Ca6La2Mn12Zn3Au (Amm2, orthorhombic) by ML-r²SCAN => cohesive energy with SOC 2.9 eV/atom
LaAg6Sn4 (P-6m2, hexagonal) by ML-r²SCAN => cohesive energy with SOC 3.2 eV/atom
Hf5Zn3 (P4/mmm, tetragonal) by ML-r²SCAN+rVV10 => cohesive energy with SOC 4.7 eV/atom
Zr3Ir2PdGa2Au (Amm2) by ML-r²SCAN => cohesive energy with SOC 5.6 eV/atom
Co9SnGe2 (P4/mmm, tetragonal) by ML-r²SCAN => cohesive energy with SOC 4.3 eV/atom
HfSc2TiC4 (P2/m, monoclinic) by ML-r²SCAN => cohesive energy with SOC 6.9 eV/atom
C15H14N2O5Am (P21, monoclinic) by ML-r²SCAN+rVV10 => cohesive energy with SOC 5.2 eV/atom
Ba2Sr10Hf3Mn6Al15 (P2, monoclinic) by ML-r²SCAN => cohesive energy with SOC 3.4 eV/atom
Ti2CdSb (P21/m, monoclinic) by ML-r²SCAN => cohesive energy with SOC 3.5 eV/atom
Fe5Rh4Pt (P4/mmm, tetragonal) by ML-r²SCAN => cohesive energy with SOC 5.2 eV/atom
La2Ir3GaLi4 (P-4m2, tetragonal) by ML-r²SCAN => cohesive energy with SOC 4.1 eV/atom
K8Pd3PtBr8Cl16 (R-3) by ML-r²SCAN+rVV10 => cohesive energy with SOC 2.9 eV/atom
Ca2IrPt (P21/m, monoclinic) by ML-r²SCAN => cohesive energy with SOC 4.5 eV/atom
V3Co4NiPt8 (I4/mmm) by ML-r²SCAN => cohesive energy with SOC 5.3 eV/atom
Ca2PtNi (P21/m) by ML-r²SCAN => cohesive energy with SOC 4.0 eV/atom
SrPdSn (Pnma, orthorhombic) by ML-r²SCAN => cohesive energy with SOC 3.8 eV/atom
ZrPt5Ga (P4/mmm, tetragonal) by ML-r²SCAN => cohesive energy with SOC 5.7 eV/atom
FAu4Si2 (C2/m) by ML-r²SCAN => cohesive energy with SOC 3.9 eV/atom
MnPd5In2 (Fmmm) by ML-r²SCAN => cohesive energy with SOC 4.1 eV/atom
CePdZnSn2 (P21/m, monoclinic) by ML-r²SCAN => cohesive energy with SOC 3.7 eV/atom
Zr4Ti2Sn3C3 (C2/c) by ML-r²SCAN => cohesive energy with SOC 6.2 eV/atom
NaAuO2 (Cmcm) by ML-r²SCAN => cohesive energy with SOC 3.5 eV/atom
CsSeF6 (R-3m) by ML-r²SCAN => cohesive energy with SOC 3.1 eV/atom
Y6AlSb2 (P-62m, hexagonal) by ML-r²SCAN+rVV10 => cohesive energy with SOC 4.7 eV/atom
Cu7Zn2Al (Amm2, orthorhombic) by ML-r²SCAN => cohesive energy with SOC 3.5 eV/atom
FeYS3 (Pnma, orthorhombic) by ML-r²SCAN+rVV10 => cohesive energy with SOC 5.1 eV/atom
CaLaPdAg (F-43m, cubic) by ML-r²SCAN => cohesive energy with SOC 3.8 eV/atom
SbF3 (Imm2) by ML-r²SCAN+rVV10 => cohesive energy with SOC 3.8 eV/atom
HfRu2Nb2 (I4/mmm) by ML-r²SCAN => cohesive energy with SOC 6.6 eV/atom
LiCo2Rh (C2/c) by ML-r²SCAN => cohesive energy with SOC 4.1 eV/atom
PdTi2Au2Cr2 (C2/m) by ML-r²SCAN => cohesive energy with SOC 4.3 eV/atom
RuPtGaAl (F-43m) by ML-r²SCAN => cohesive energy with SOC 5.1 eV/atom